Neural-network predictions for real and hypothetical materials (not simulated directly)

Calculations on Dy<sub>2</sub>NbO<sub>7</sub>Sc (Imma) with ML-r2SCAN yield an electron band mass of 1.39 m0. With ML-r2SCAN, we obtain for the (11-20) facet of GaZnZr (P-6m2) a surface energy σ of 1.69 J/m². Calculations on Cu and Rh on each other's sites in Cu3Rh (Pm-3m) (charge: 0) with ML-r2SCAN yield a total energy change on exchanging the positions of two nearby atoms of -0.09 eV. With ML-r2SCAN, we obtain for BiCdVO5 (Pna21) a hole effective mass of 3.7 m0. Calculations on the (100) facet of AuInPdY (F-43m) with ML-r2SCAN+rVV10 yield a workfunction of 4.31 eV. With ML-r2SCAN+rVV10, we obtain for melt-quenched amorphous WO<sub>3</sub>-ZnO-Ga<sub>2</sub>O<sub>3</sub> (molar ratio 76.4:18.8:4.7) (remark: a learned potential made the glass) an energy of formation from the elements of -2.18 eV per atom. With ML-optB86b-vdW, we obtain for Ga<sub>2</sub>Sr<sub>2</sub>Te<sub>5</sub> (R-3m) a formation energy from the elements of -0.83 eV per atom. Calculations on the TaON(100) (P2<sub>1</sub>/c)/MnTiO<sub>3</sub>(01-12) (R-3) interface with ML-r2SCAN+rVV10 (remark: this method failed a lab check) yield an ideal work of separation of 2.45 J/m². With ML-r2SCAN with HSE06 band edges, we obtain for a missing nitrogen atom (v<sub>N</sub>) in B<sub>2</sub>Mg<sub>3</sub>N<sub>4</sub> (P2<sub>1</sub>/m) (remark: further charges may be stable) a (0/-) level relative to the valence band maximum of 3.68 eV. With ML-r2SCAN, we obtain for MgO<sub>8</sub>P<sub>2</sub>Zr (C2/m) a hole effective mass of 2.82 m0. Calculations on BiSb<sub>2</sub>Te<sub>5</sub> (P-3m1) with ML-r2SCAN+rVV10 yield a formation energy from the elements of -0.13 eV per atom. With ML-r2SCAN, we obtain for the (10-11) facet of AlInPt<sub>2</sub> (P6<sub>3</sub>/mmc) a workfunction of 4.40 eV. Calculations on amorphous Se69Ta31 oxide with ML-r2SCAN (remark: a learned potential made the glass) yield an estimated energy gap including band tails of 3.11 eV. Calculations on the (013) facet of CuHfRu (Pnma) with ML-r2SCAN+rVV10 yield a workfunction of 4.32 eV. Calculations on the Pt<sub>3</sub>Sn(111)/Mo-terminated tungsten carbide-structured MoC(0001) interface with ML-r2SCAN+rVV10 (remark: this method failed a lab check) yield an ideal work of separation of 4.49 J/m². Calculations on As<sub>5</sub>Mg<sub>6</sub>NiS (P4/nmm) with ML-r2SCAN yield an estimated E<sub>g</sub> of 0.00 eV. With ML-r2SCAN+rVV10, we obtain for melt-quenched amorphous MgO-La<sub>2</sub>O<sub>3</sub> (molar ratio 72.6:27.4) (remark: a learned potential made the glass) an energy of formation from the elements of -3.21 eV per atom. With ML-HSE06, we obtain for the (001) facet of DyO<sub>9</sub>Ta<sub>3</sub> (P2<sub>1</sub>/m) (from the bulk band edges) (remark: 4f levels left out) an ionization potential (IP) of 7.78 eV. With ML-r2SCAN with HSE06 band edges, we obtain for Fe<sub>3</sub>Pt/Ge(110) (remark: this method failed a lab check) an n-type Schottky barrier of 0.56 eV. Calculations on the (10-10) facet of Cs<sub>6</sub>HgSe<sub>4</sub> (P6<sub>3</sub>mc) (from the bulk band edges) with ML-HSE06 yield an ionization potential (IP) of 3.05 eV. With ML-r2SCAN, we obtain for the Zn_Sc + Sc_Zn antisite pair in NScZn (P3) (charge: 0) a total energy change on exchanging the positions of two nearby atoms of 2.96 eV. With ML-r2SCAN, we obtain for Hf/4H-SiC(000-1) a γ<sub>int</sub> of -0.47 J/m². With ML-r2SCAN, we obtain for the Ga_Al + Al_Ga antisite pair in AlGaLa (P-62m) (charge: 0) a total energy change on exchanging the positions of two nearby atoms of 0.17 eV. Calculations on the (010) surface of Pb2O3 (Fdd2) (from the bulk band edges) with ML-r2SCAN yield an ionization potential (IP) of 5.65 eV. With ML-r2SCAN, we obtain for the Cu_Ru + Ru_Cu antisite pair in BiCu<sub>3</sub>O<sub>12</sub>Ru<sub>4</sub> (Im-3) (charge: 0) a total energy change on exchanging the positions of two nearby atoms of 1.27 eV. With ML-r2SCAN+rVV10 with HSE06 band edges, we obtain for the Cu(111)/baryte-structured BaSO<sub>4</sub>(001) interface an n-type Schottky barrier of 4.18 eV. Calculations on KRb6Ni4AgTe18 (P-3m1) with ML-HSE06 yield an estimated E<sub>g</sub> of 0.84 eV. With ML-HSE06, we obtain for CaCl<sub>12</sub>Cu<sub>2</sub>MgRb<sub>4</sub> (C2/m) an estimated E<sub>g</sub> of 2.76 eV. With ML-r2SCAN with hybrid band edges, we obtain for amorphous Hf<sub>0.7</sub>Y<sub>0.3</sub>O<sub>1.85</sub>/4H-SiC (remark: a learned potential made the glass; this method failed a lab check) a ΔE<sub>c</sub> (barrier for electrons) of 0.68 eV. Calculations on BaZnSnSe4 (P1) (at 300 K) with ML-r2SCAN+rVV10 yield a lattice thermal conductivity without isotope scattering of 1.10 W/(m·K). With an ML model of the study of a defect (r2SCAN+rVV10, against HSE06's band edges), we obtain for Sb on Se's site in SnGe7Se8 (R3m) (remark: further charges may be stable) a mid-gap defect formation energy in the most favourable chemical-potential limit of 0.60 eV. Calculations on the Hg<sub>0.625</sub>Mg<sub>0.375</sub>S<sub>0.8125</sub>Se<sub>0.1875</sub>–AlAs<sub>1−x</sub>Sb<sub>x</sub> (x = 0.8125) heterointerface, strained to GaAs<sub>0.25</sub>Sb<sub>0.75</sub> (110) with ML-HSE06 + SOC (remark: this method failed a lab check) yield a CBM of AlAs<sub>0.1875</sub>Sb<sub>0.8125</sub> relative to Hg<sub>0.625</sub>Mg<sub>0.375</sub>S<sub>0.8125</sub>Se<sub>0.1875</sub> of 1.28 eV.